silver gallium germanium sulfide [I-4], vacant Ag site by ML-HSE (remark: further charges may be stable) → transition level ε(0/-) measured from the VBM 0.30 eV
Ba2Sn3O8 [C2/m], Al on Sn's site by ML-r²SCAN with HSE06 band edges (remark: further charges may be stable) → transition level ε(0/-) measured from the VBM 1.74 eV
Zn2AlPN4 [I-4], N on Zn's site by ML-r²SCAN with HSE06 band edges (remark: further charges may be stable) → transition level ε(0/-) measured from the VBM 2.51 eV
InNaTe2 [P2_1/m], In on the Na site by ML-r²SCAN+rVV10 with HSE06 band edges (remark: further charges may be stable) → transition level ε(0/-) measured from the VBM 1.19 eV